ML estimates for possibly hypothetical materials (not simulated directly)

We ran ML-r²SCAN on NbMgThHfAsO$_{10}$ (P1, no. 1) and found that its longitudinal acoustic velocity is 6.20 km/s.